Properties predicted by machine learning for materials that may not exist (not calculations):

| formula | space group | method | birefringence Δn at 589 nm |
|---|---|---|---|
| C5H4SrN2O5 | P21/c | ML-r2SCAN+rVV10 shifted to the HSE06 gap | 0.32 |